Task: estimate the ML-DFT (r2SCAN) result for CaMg5P4 (P63mc).
Answer: predicted band gap 1.68 eV

Task: estimate the ML-DFT (r2SCAN) result for intermetallic TcSn (P2₁3, cubic).
Answer: predicted band gap 0.00 eV

Q: What does ML-DFT (r2SCAN) give for zinc silver fluoride (Zn₆Ag₇F₁₉) (P4/mbm, tetragonal)?
A: The predicted band gap is 1.58 eV.

Q: What does ML-DFT (r2SCAN) give for silver magnesium barium fluoride (Ag₂MgBa₃F₁₂) (R3̄m, rhombohedral)?
A: The predicted band gap is 0.33 eV.

Q: What does ML-DFT (r2SCAN) give for BaSrH₄F₈ (P3, trigonal)?
A: The predicted band gap is 7.71 eV.

Task: estimate the ML-DFT (r2SCAN) result for (NO)(SO₃F) (I4/m, tetragonal).
Answer: predicted band gap 2.56 eV

Q: What does ML-DFT (r2SCAN) give for intermetallic Ti₃V₂Ga₆ (Pmmn, orthorhombic)?
A: The predicted band gap is 0.00 eV.

Q: What does ML-DFT (r2SCAN) give for Y15WO18(O2)7 (Cm)?
A: The predicted band gap is 1.37 eV.